Surrogate-model predictions

We ran surrogate HSE on a complex of Na in an interstitial position and a S substitutional in diamond cubic Si and found that its E_bind for neutral defects (positive if bound) is 0.78 eV.
We ran ML-predicted HSE on a complex of a substitutional Zr impurity at the Hf site and a substitutional Na impurity at the Hf site in o-HfO₂ (space group Pca2₁, orthorhombic) and found that its E_bind for Na_Hf¹⁻ + Zr_Hf⁰ -> (Na_Hf-Zr_Hf)¹⁻ (positive if bound) is 0.06 eV.